Estimates, from a fitted model

Columns: ML-estimated bandgap [eV]; ML-estimated energy of formation [eV/atom]; ML-estimated elastic modulus [GPa]; ML-estimated atomic volume Ω [Å³]
Co0.05Al0.95HO2: 4.9, -2.52, 257, 7.60
Cs2TiI3.9Br2.1: 1.1, -1.46, 15.8, 39.7
CuO<sub>6</sub>Sr<sub>2</sub>Y: 1.4, -2.51, 143, 13.39
Mg<sub>3</sub>As<sub>1.1</sub>P<sub>0.9</sub>: 1.4, -0.82, 90, 21.3
SrMgCaF<sub>6</sub>: 10.6, -4.09, 85, 13.84
MgY0.1Bi1.9O6: 1.9, -1.47, 162, 12.70
Ca<sub>2</sub>TaHoO<sub>6</sub>: 4.6, -3.52, 205, 13.05
Ba4NaSi3S10Cl: 3.5, -1.77, 42.6, 26.1